Within ML-r2SCAN, NaNbO3 in I4_1, No. 80 is found to have a conduction-band effective mass of 1.65 m_0.
Within ML-r2SCAN+U, BiTi11O16 in Pnna, No. 52 is found to have a conduction-band effective mass of 6.2 m_0.